Neural-network predictions for known or invented materials

With ML-r2SCAN+rVV10 with HSE06 band edges, we obtain for the monoclinic BiO2 (100)/tetragonal PbTiO3 (100) heterointerface a valence offset (film less substrate) of -1.1 eV.